ML estimates for possibly hypothetical materials

CaGe4Hg4S5Te8 (I-4), temperature: 300 by ML-r²SCAN+rVV10 -> mean lattice thermal conductivity with one isotope of each element at 300 K by the Boltzmann equation in r2SCAN 0.3 W/(m K)
F6FeMg2 (P21/c), temp. 300 K by ML-r²SCAN+U -> isotopically pure lattice thermal conductivity 6 W/(m K)
BeP4Zn (P212121), temperature: 300 by ML-r2SCAN -> mean lattice thermal conductivity with one isotope of each element at 300 K by the Boltzmann equation in r2SCAN 23 W/(m K)
Ag3Au2Cu3S2Se2 (P1), temp. 300 K by ML-r²SCAN+rVV10 -> isotopically pure lattice thermal conductivity 0.4 W/(m K)
As5Ge2Mg5P5Si3 (I212121), temperature: 300 by ML-r2SCAN -> mean lattice thermal conductivity with one isotope of each element at 300 K by the Boltzmann equation in r2SCAN 14 W/(m K)
PaH30C32N7Cl2O4 (I-42m) by ML-r²SCAN+rVV10 -> mean lattice thermal conductivity with one isotope of each element at 300 K by the Boltzmann equation in r2SCAN 1.3 W/(m K)
Al2K3O5S2Sb (Cm), temp. 300 K by ML-r²SCAN+rVV10 -> isotopically pure lattice thermal conductivity 1.3 W/(m K)
Cd2O8V2Zn (P21/c), temperature: 300 by ML-r2SCAN -> mean lattice thermal conductivity with one isotope of each element at 300 K by the Boltzmann equation in r2SCAN 1.0 W/(m K)
Lu6O12Te (R-3) by ML-r2SCAN -> mean lattice thermal conductivity with one isotope of each element at 300 K by the Boltzmann equation in r2SCAN 6 W/(m K)
GeP2Sr (P41212) by ML-r²SCAN+rVV10 -> mean lattice thermal conductivity with one isotope of each element at 300 K by the Boltzmann equation in r2SCAN 1.5 W/(m K)
Cs2PdTe4 (Pnma) by ML-r²SCAN+rVV10 -> mean lattice thermal conductivity with one isotope of each element at 300 K by the Boltzmann equation in r2SCAN 0.5 W/(m K)
K9Bi2SbTe6O3 (P-1), temperature: 300 by ML-r2SCAN -> mean lattice thermal conductivity with one isotope of each element at 300 K by the Boltzmann equation in r2SCAN 0.4 W/(m K)
O4Sn5Te (Pnma) by ML-r2SCAN -> mean lattice thermal conductivity with one isotope of each element at 300 K by the Boltzmann equation in r2SCAN 1.6 W/(m K)
Be2Si7S16 (I-42m), temperature: 300 by ML-r2SCAN -> mean lattice thermal conductivity with one isotope of each element at 300 K by the Boltzmann equation in r2SCAN 4 W/(m K)
HfIn2O5 (Pnma), temp. 300 K by ML-r2SCAN -> isotopically pure lattice thermal conductivity 2.5 W/(m K)
HLaO2 (Pmn21) by ML-r2SCAN -> mean lattice thermal conductivity with one isotope of each element at 300 K by the Boltzmann equation in r2SCAN 5 W/(m K)